ML-DFT-r2SCAN predicts that Ca4AmRuO7 (P42/mcm) has an enthalpy of formation of -2.78 eV atom⁻¹.
ML-DFT-r2SCAN gives Ga₃In₅Ba₂ (P-4m2, No. 115) an enthalpy of formation of -0.47 eV atom⁻¹.
ML-DFT-r2SCAN gives Ni₅HfSi (P4/mmm, No. 123) an enthalpy of formation of -0.47 eV atom⁻¹.
ML-HSE06+D3 gives CuInSnTe3 (Cmc21) an enthalpy of formation of -0.24 eV atom⁻¹.
ML-DFT-r2SCAN gives PtZnLa₂O₆ (P-1, No. 2) an enthalpy of formation of -2.44 eV atom⁻¹.
ML-DFT-r2SCAN gives Cu11Au7Si2 (C2/m) an enthalpy of formation of -0.02 eV atom⁻¹.
ML-r2SCAN+rVV10 gives La₂SI₂ (R-3m, No. 166) an enthalpy of formation of -2.00 eV atom⁻¹.
ML-DFT-r2SCAN gives AlFe₅B₄Mo₂Pd₄ (P4mm, No. 99) an enthalpy of formation of -0.24 eV atom⁻¹.